amorphous Si81Al12Sr7 oxide | ML-r²SCAN with HSE06's shift (remark: a learned potential made the glass; this method failed a lab check) | predicted E_Tauc: 7.03 eV
a-AsSbTeSe (atomic ratio As:Sb:Te:Se = 11:21:3:65) | ML-r²SCAN with HSE06's shift (remark: a learned potential made the glass; this method failed a lab check) | predicted E_Tauc: 1.23 eV
a-Zr–Ti–Hf–O (13.3 at.% Zr, 13 at.% Ti, 7 at.% Hf and 66.7 at.% O) | ML-r²SCAN with HSE06's shift (remark: a learned potential made the glass; this method failed a lab check) | predicted E_Tauc: 4.29 eV
a-Ta–Zn–Hf–Ba–O (23.3 at.% Ta, 3.8 at.% Zn, 2.2 at.% Hf, 2.2 at.% Ba and 68.6 at.% O) | ML-r²SCAN with HSE06's shift (remark: a learned potential made the glass; this method failed a lab check) | predicted E_Tauc: 4.73 eV
a-GeSbTeSe (atomic ratio Ge:Sb:Te:Se = 11:8:75:6) | ML-r²SCAN with HSE06's shift (remark: a learned potential made the glass; this method failed a lab check) | predicted E_Tauc: 0.59 eV
amorphous Bi59Ti27Y14 oxide | ML-r²SCAN with HSE06's shift (remark: a learned potential made the glass; this method failed a lab check) | predicted E_Tauc: 3.49 eV
a-BSe₆S₃ | ML-r²SCAN with HSE06's shift (remark: a learned potential made the glass; this method failed a lab check) | predicted E_Tauc: 1.72 eV
a-Al–La–Si–O (25.7 at.% Al, 11.5 at.% La, 2.4 at.% Si and 60.5 at.% O) | ML-r²SCAN with HSE06's shift (remark: a learned potential made the glass; this method failed a lab check) | predicted E_Tauc: 6.12 eV
a-Si–La–Ti–Zr–O (19 at.% Si, 7.3 at.% La, 6.2 at.% Ti, 2.1 at.% Zr and 65.5 at.% O) | ML-r²SCAN with HSE06's shift (remark: a learned potential made the glass; this method failed a lab check) | predicted E_Tauc: 4.63 eV
a-La–Si–O (19.8 at.% La, 16.8 at.% Si and 63.4 at.% O) | ML-r²SCAN with HSE06's shift (remark: a learned potential made the glass; this method failed a lab check) | predicted E_Tauc: 6.12 eV
a-Si–P–O (21.2 at.% Si, 10.4 at.% P and 68.4 at.% O) | ML-r²SCAN with HSE06's shift (remark: a learned potential made the glass; this method failed a lab check) | predicted E_Tauc: 7.74 eV
amorphous N75La13Si12 oxide | ML-r²SCAN with HSE06's shift (remark: a learned potential made the glass; this method failed a lab check) | predicted E_Tauc: 4.62 eV